Estimated by a model fitted to DFT

At the ML-r²SCAN+rVV10 level, cubic HoTl (100)/cubic ZnS (100) (remark: this method failed a lab check: work of separation) shows an interface separation energy of 2.68 J/m².